| compound | functional | result |
|---|---|---|
| Pn-3m Cu2O(110) on P-4m2 Ga2AsP(112) [zincblende (110)] | ML-r2SCAN+rVV10 with HSE06 band edges | VBM of Cu2O relative to Ga2AsP -0.26 eV |
| magnesium bromide (0001)/cubic copper(I) iodide (100) heterojunction | ML-r2SCAN+rVV10 with HSE06 band edges | VBM of MgBr2 relative to CuI -2.67 eV |
| xenon tetrafluoride (10-2)/magnesium sulfide (100) heterojunction, fit 2 | ML-r2SCAN+rVV10 with HSE06 band edges | VBM of XeF4 relative to MgS -1.88 eV |
| P42/mnm MgF2(100) on P-3m1 CaMg2As2(0001), fit 2 | ML-r2SCAN+rVV10 with HSE06 band edges | VBM of MgF2 relative to CaMg2As2 -7.00 eV |
| selenium (10-10)/germanium (110) heterojunction, fit 2 | ML-r2SCAN+rVV10 with HSE06 band edges | VBM of Se relative to Ge -0.61 eV |
| Pmmm KAuO2(010) on P63/mmc WS2(0001) | ML-r2SCAN+rVV10 with HSE06 band edges | VBM of KAuO2 relative to WS2 0.26 eV |
| P-3m1 La2O2Se(0001) on F-43m GaAs(110) | ML-r2SCAN+rVV10 with HSE06 band edges | VBM of La2O2Se relative to GaAs -1.13 eV |
| aluminum nitride (10-10)/dicalcium silicate (010) heterojunction | ML-r2SCAN+rVV10 with HSE06 band edges | VBM of AlN relative to Ca2SiO4 1.03 eV |